Machine-learning estimates, not calculations

film of TaSb₂(001) on TaB₂(101̄1) / ML-estimated r2SCAN+rVV10 / interface separation energy 2.79 J m-2
film of LiZn(100) on Ba₃TiS₅(001) / ML-estimated r2SCAN+rVV10 (remark: this method failed a lab check: work of separation) / interface separation energy 0.89 J m-2
HfC(110)/Al₃Sc(111) interface / ML-estimated r2SCAN+rVV10 (remark: this method has passed no lab check, and failed one on pairs that react) / work of interfacial separation per unit area 4 J m-2
film of ZrPtGe(001) on Ca(100) / ML-estimated r2SCAN+rVV10 / interface separation energy 2.81 J m-2
Au(001) on YOF(0001) (rhombohedral oxyfluoride structure) / ML-estimated r2SCAN+rVV10 (remark: this method failed a lab check: a work of adhesion's change between two substrates) / work of interfacial separation per unit area 0.47 J m-2
film of PtSb(101̄0) on SiO₂(100) (P4₁2₁2) / ML-estimated r2SCAN+rVV10 (remark: this method failed a lab check: work of separation) / interface separation energy 1.48 J m-2
I4/mcm Cr5B3(112) on I41/a CaZnF4(101) / ML-estimated r2SCAN+rVV10 (remark: this method failed a lab check: work of separation) / interface separation energy 1.86 J m-2
C2/m Nb6C5(11-1) on Pnma PdSi(111) / ML-estimated r2SCAN+rVV10 / interface separation energy 3.14 J m-2
Sc(0001) on ZnTiO3(0001) (ilmenite structure) / ML-estimated r2SCAN+rVV10 (remark: this method failed a lab check: a work of adhesion's change between two substrates) / work of interfacial separation per unit area 3.6 J m-2
film of Nb(100) on Mg₂Si(110) / ML-estimated r2SCAN+rVV10 (remark: this method failed a lab check: work of separation) / interface separation energy 2.55 J m-2
film of SrPd₂(111) on Zn₂PN₃(100) / ML-estimated r2SCAN+rVV10 (remark: this method failed a lab check: work of separation) / interface separation energy 1.47 J m-2
film of Nb₂Se(100) on NbC(100) / ML-estimated r2SCAN+rVV10 / interface separation energy 2.23 J m-2
Nb-terminated NbB₂(0001)/Zr(0001) interface / ML-estimated r2SCAN+rVV10 (remark: this method has passed no lab check, and failed one on pairs that react) / work of interfacial separation per unit area 4.58 J m-2
film of Al₆Ge₅(101̄1) on SrZnO₂(100) / ML-estimated r2SCAN+rVV10 / interface separation energy 1.19 J m-2
film of SrIn₂O₄(100) on RbTmO₂(0001) / ML-estimated r2SCAN+rVV10 / interface separation energy 1.07 J m-2
film of CuInS₂(110) on La₂TiO₅(001) / ML-estimated r2SCAN+rVV10 / interface separation energy 1.3 J m-2
P-3m1 CaZn2P2(0001) on P63mc CdS(0001)A / ML-estimated r2SCAN+rVV10 / interface separation energy 0.85 J m-2
film of Pt(111) on monoclinic HfZrO₄(102) [ferroelectric hafnia (210)] / ML-estimated r2SCAN+rVV10 (remark: this method failed a lab check: work of separation) / interface separation energy 1.52 J m-2
film of Fe₂O₃(0001) on Ba₂TiSi₂O₈(100) / ML-estimated r2SCAN+rVV10 / interface separation energy 1.31 J m-2
P-62m TaN(10-10) on R-3 CaSnF6(01-12) / ML-estimated r2SCAN+rVV10 (remark: this method failed a lab check: work of separation) / interface separation energy 3.02 J m-2
film of cubic CdS(100) on NiO(100) / ML-estimated r2SCAN+rVV10 / interface separation energy 0.98 J m-2
film of GaGeTe(0001) on Ba₂ZnSb₂(110) / ML-estimated r2SCAN+rVV10 / interface separation energy 0.31 J m-2
film of Ru₅Si₃(110) on Na₂S(111) / ML-estimated r2SCAN+rVV10 (remark: this method failed a lab check: work of separation) / interface separation energy 1.05 J m-2
film of PtCoO₂(0001) on CaZn₂As₂(0001) / ML-estimated r2SCAN+rVV10 (remark: this method failed a lab check: work of separation) / interface separation energy 3.15 J m-2
P4/mmm CuAu(110) on Fm-3m La(111) / ML-estimated r2SCAN+rVV10 / interface separation energy 2.83 J m-2
film of TbAs(100) on InP(110) / ML-estimated r2SCAN+rVV10 (remark: this method failed a lab check: work of separation) / interface separation energy 0.87 J m-2
film of FeNi(101) on CuInS₂(101) / ML-estimated r2SCAN+rVV10 (remark: this method failed a lab check: work of separation) / interface separation energy 1.98 J m-2
film of ScAl₃(111) on MgAl₂C₂(0001) / ML-estimated r2SCAN+rVV10 (remark: this method failed a lab check: work of separation) / interface separation energy 1.67 J m-2
K-terminated KMgF₃(001)/RuAl(110) interface / ML-estimated r2SCAN+rVV10 (remark: this method failed a lab check: a work of adhesion's change between two substrates) / work of interfacial separation per unit area 0.25 J m-2
Fm-3m Rb2O(111) on F-43m ZnSe(111)A / ML-estimated r2SCAN+rVV10 / interface separation energy 0.44 J m-2
film of CuGaTe₂(110) on In₄Se₃(010) / ML-estimated r2SCAN+rVV10 / interface separation energy 0.4 J m-2
film of hexagonal NbN(101̄1) on LiRhO₂(101̄4) / ML-estimated r2SCAN+rVV10 (remark: this method failed a lab check: work of separation) / interface separation energy 3.8 J m-2